| crystal | space group | system | functional | work function [eV] |
|---|---|---|---|---|
| Ti4WIr3 | No. 139 | (001)-oriented surface | ML-r²SCAN | 4.13 |
| CrMnFeGe | No. 44 | (010)-oriented surface | ML-r²SCAN | 4.40 |